Estimated by a model fitted to DFT

3C-SiC, vacancy-assisted O on Si sites (with V_Si) [0] by ML-r2SCAN => activation energy for migration 6.41 eV
monoclinic HfO2, K at a Hf site next to a Li_i interstitial by estimated HSE06 => binding energy (positive if they attract) (K_Hf(+1) + Li_i(+1) → K_Hf–Li_i(+2)) 0.14 eV
corundum (Al2O3), As on O's site next to Cl on O's site by estimated HSE06 (remark: shallow levels aren't counted) => transition level below conduction band (+6/+5) 8.02 eV
monoclinic ZrO2, In in place of one Zr atom beside Cl on the O site by ML-predicted HSE06 => fixed-charge binding energy (q = 0) 0.88 eV
Si-I, Al_Si substitution next to Zn at a Si site by surrogate HSE06 (remark: shallow levels aren't counted) => charge transition level (0/-1) below the conduction band minimum 0.86 eV